interface of NaNbO3 with Sr0.5Pb0.5Sn0.75Ti0.25O3, (001) orientation, at the in-plane lattice constant of Ba0.5Pb0.5Hf0.25Sn0.75O3 | an ML model of a dielectric-dependent hybrid + SOC (remark: this method failed a lab check) | conduction band lineup (Sr0.5Pb0.5Sn0.75Ti0.25O3 measured from NaNbO3) 1.3 eV
KTa0.25Sb0.75O3/NaSbO3 on SrHfO3(001) | an ML model of a dielectric-dependent hybrid + SOC (remark: this method failed a lab check) | conduction band lineup (NaSbO3 measured from KTa0.25Sb0.75O3) -0.3 eV
LaAl0.25Sc0.75O3/Ba0.5Pb0.5HfO3 on PbHfO3(001) | an ML model of a dielectric-dependent hybrid + SOC (remark: this method failed a lab check) | conduction band lineup (Ba0.5Pb0.5HfO3 measured from LaAl0.25Sc0.75O3) -1.4 eV
interface of LaLuO3 with La0.5Bi0.5Al0.25Sc0.75O3, (001) orientation, at the in-plane lattice constant of SrGeO3 | an ML model of a dielectric-dependent hybrid + SOC (remark: this method failed a lab check) | conduction band lineup (La0.5Bi0.5Al0.25Sc0.75O3 measured from LaLuO3) -2.4 eV
interface of Ba0.5Sr0.5Hf0.25Sn0.75O3 with BaSn0.5Ti0.5O3, (001) orientation, at the in-plane lattice constant of CaZrO3 | an ML model of a dielectric-dependent hybrid + SOC (remark: this method failed a lab check) | conduction band lineup (BaSn0.5Ti0.5O3 measured from Ba0.5Sr0.5Hf0.25Sn0.75O3) 0.1 eV
interface of Sr0.5Ca0.5Zr0.75Hf0.25O3 with SrHfO3, (001) orientation, at the in-plane lattice constant of PbSnO3 | an ML model of a dielectric-dependent hybrid + SOC (remark: this method failed a lab check) | conduction band lineup (SrHfO3 measured from Sr0.5Ca0.5Zr0.75Hf0.25O3) 0.3 eV
β-AlGaO3/β-Al0.5In0.25Ga1.25O3 on β-Al0.5Ga1.5O3(−201) | an ML model of a dielectric-dependent hybrid + SOC (remark: this method failed a lab check) | conduction band lineup (β-Al0.5In0.25Ga1.25O3 measured from β-AlGaO3) -0.6 eV
interface of BiAl0.5Sc0.5O3 with Ba0.5Pb0.5Hf0.75Ti0.25O3, (001) orientation, at the in-plane lattice constant of SrSn0.75Ti0.25O3 | an ML model of a dielectric-dependent hybrid + SOC (remark: this method failed a lab check) | conduction band lineup (Ba0.5Pb0.5Hf0.75Ti0.25O3 measured from BiAl0.5Sc0.5O3) 0.3 eV